{"compound": "PdAuMn", "space_group": "Amm2", "method": "ML-DFT (r2SCAN)", "modulus of elasticity in shear [GPa]": 49}
{"compound": "Y₂Cu₃", "space_group": "P1̄", "method": "ML-DFT (r2SCAN)", "modulus of elasticity in shear [GPa]": 21.5}
{"compound": "Ho₃O₄I", "space_group": "P6₃/mmc", "method": "ML-DFT (r2SCAN)", "modulus of elasticity in shear [GPa]": 46.2}
{"compound": "MoVTa", "space_group": "Imma", "method": "ML-DFT (r2SCAN)", "modulus of elasticity in shear [GPa]": 92}
{"compound": "Ba₂BO₃Cl", "space_group": "P2₁/c", "method": "ML-DFT (r2SCAN)", "modulus of elasticity in shear [GPa]": 21.0}
{"compound": "Cr3Fe2O", "space_group": "P4132", "method": "ML-DFT (r2SCAN)", "modulus of elasticity in shear [GPa]": 89}
{"compound": "LaCoSn2", "space_group": "Cmcm", "method": "ML-DFT (r2SCAN)", "modulus of elasticity in shear [GPa]": 40.5}
{"compound": "Te₉As₈S₃", "space_group": "R3m", "method": "ML-r²SCAN+D4", "modulus of elasticity in shear [GPa]": 18.7}
{"compound": "Cs2CuSn23O14", "space_group": "R-3m", "method": "ML-DFT (r2SCAN)", "modulus of elasticity in shear [GPa]": 13.5}
{"compound": "PtErF₇", "space_group": "P2₁/c", "method": "ML-DFT (r2SCAN)", "modulus of elasticity in shear [GPa]": 34.7}
{"compound": "KNa2Ga3As3", "space_group": "P63/mmc", "method": "ML-DFT (PBEsol)", "modulus of elasticity in shear [GPa]": 21.7}
{"compound": "Rh₂Co", "space_group": "P3̄m1", "method": "ML-DFT (PBEsol)", "modulus of elasticity in shear [GPa]": 138}
{"compound": "Co3(SeO3)3·Li2O", "space_group": "P-1", "method": "ML-r²SCAN+U", "modulus of elasticity in shear [GPa]": 24.9}
{"compound": "SnZn₂Mn₁₂Pu", "space_group": "Fmmm", "method": "ML-DFT (r2SCAN)", "modulus of elasticity in shear [GPa]": 48.1}
{"compound": "InZr₆Hf", "space_group": "P4/mmm", "method": "ML-DFT (r2SCAN)", "modulus of elasticity in shear [GPa]": 41.1}
{"compound": "Ga₄Ni₅Sr₂", "space_group": "I4/mmm", "method": "ML-DFT (r2SCAN)", "modulus of elasticity in shear [GPa]": 35.1}